A fitted model's guesses for possibly hypothetical materials (not simulated directly):

Task: estimate the ML-HSE06 result for the strontium rhodium oxide Sr4RhO6 [R-3c, no. 167].
Answer: below-gap reflectance 0.127

Task: estimate the ML-r2SCAN result for the hafnium tin oxide Hf5Sn3O [P63/mcm, no. 193].
Answer: total magnetic moment per atom 0.000 μB per atom

Task: estimate the ML-r2SCAN+rVV10 result for a-Nb0.63Ta0.16Hf0.16Ti0.05O2.395 (remark: a learned potential made the glass).
Answer: average bond distance 1.983 Å

Q: What does ML-r2SCAN+rVV10 give for Pb8H9BrO2 [Cmc21, no. 36]?
A: The energy separation between the two highest valence bands is 0.045 eV.

Q: What does ML-r2SCAN give for the chromium cobalt palladium sulfide Cr3Co2PdS4 [P4/mnc, no. 128]?
A: The saturation magnetization is 0.011 T.

Q: What does ML-r2SCAN give for CZrAl [I4/mmm, no. 139]?
A: The solar-weighted absorptance of an optically thick sample is 51.1 %.

Q: What does ML-r2SCAN+rVV10 shifted to the HSE06 gap give for Cd4SiSe6 [Cc, no. 9]?
A: The Δn (long-wavelength limit) is 0.0227.

Q: What does ML-r2SCAN give for intermetallic Ti2Nb3Mo4 [I4/mmm, no. 139]?
A: The formation energy with SOC is -0.08 eV atom⁻¹.

Q: What does ML-r2SCAN give for Ag7Au4Sb [Pbcn]?
A: The Q_LSP (−ε′/ε″) at 633 nm is 1.39.

Q: What does ML-r2SCAN+U shifted to the HSE06 gap give for the rubidium nickel aluminum fluoride RbNiAlF6 [Imma, no. 74]?
A: The Δn (long-wavelength limit) is 0.0079.

Q: What does ML-r2SCAN + SOC give for ordered Cs0.5K0.5GaF4 [I-4, no. 82]?
A: The r²SCAN bandgap including SOC is 6.68 eV.

Task: estimate the ML-r2SCAN result for intermetallic ZnInPt6 [P4/mmm, no. 123].
Answer: intensity reflection coefficient at 550 nm 65.6 %

Task: estimate the ML-r2SCAN and r2SCAN+rVV10 result for Mg2OSe [P3m1, no. 156].
Answer: lattice contribution to the static dielectric constant 4.43

Q: What does ML-r2SCAN give for intermetallic KZnIn5Pd8 [P4/mmm, no. 123]?
A: The D(EF) is 0.375 per eV per atom.

Q: What does ML-r2SCAN give for the neutral C vacancy in vanadium gallium carbide V2GaC [P63/mmc, no. 194]?
A: The M_tot(with vacancy) − M_tot(pristine) is 0.000 Bohr magnetons.

Task: estimate the ML-r2SCAN result for LaSbS4 [I-4, no. 82] (at T = 300 K).
Answer: phonon thermal conductivity 1.11 W/m·K